Predictions of a model fitted to DFT for real and hypothetical materials (not first-principles results)

ZnSiN₂(100)/Nb₂O₅(100) heterostructure / ML-r²SCAN+rVV10 with HSE06 band edges / valence-band offset (ZnSiN₂ minus Nb₂O₅) 1.06 eV
BaHCl(001)/Li₃P(0001) heterostructure / ML-r²SCAN+rVV10 with HSE06 band edges / valence-band offset (BaHCl minus Li₃P) -2.80 eV
Fm-3m PbSe(110) on Fm-3m GeTe(110) / ML-r²SCAN+rVV10 with HSE06 band edges / valence-band offset (PbSe minus GeTe) -0.68 eV
AlInAs₂(001) [zincblende (100)]/Ge₂Sb₂Te₅(0001) heterostructure / ML-r²SCAN+rVV10 with HSE06 band edges / valence-band offset (AlInAs₂ minus Ge₂Sb₂Te₅) 0.13 eV
BeS(110)/Sb₂Se₃(100) heterostructure / ML-r²SCAN+rVV10 with HSE06 band edges / valence-band offset (BeS minus Sb₂Se₃) -0.99 eV
Pnnm RuSb2(010) on I4/mmm OsAl2(001) / ML-r²SCAN+rVV10 with HSE06 band edges / valence-band offset (RuSb₂ minus OsAl₂) 0.14 eV
CsCl(110)/BiTaO₄(110) heterostructure / ML-r²SCAN+rVV10 with HSE06 band edges / valence-band offset (CsCl minus BiTaO₄) -0.16 eV
Sc₂O₃(100)/AgInTe₂(001) heterostructure / ML-r²SCAN+rVV10 with HSE06 band edges / valence-band offset (Sc₂O₃ minus AgInTe₂) -2.88 eV